Properties predicted by machine learning for possibly hypothetical materials (not simulated directly).

[ML-DFT-r2SCAN] Zr2CrNi9 [Cm]: heat of formation = -0.25 eV atom⁻¹
[ML-r²SCAN+rVV10] CoGe24Sn6Te32W [P1]: heat of formation = -0.03 eV atom⁻¹